Properties predicted by machine learning (not calculations):

1. Ca7In2O10 (P-1), (010) surface, from the bulk band edges: ML-r²SCAN+U+rVV10 E_vac − E_VBM 4.91 eV